Approximate values from a learned model for real and hypothetical materials (not calculations):

| Crystal | Space group | Method | Electronic polarisability [Å³ per formula unit] |
|---|---|---|---|
| Ba₆Y₂W₃O₁₈ | R-3m, No. 166 | ML-r²SCAN and HSE06 | 53 |
| KTa(PO4)2 | C2/m | ML-HSE06 hybrid DFT | 16 |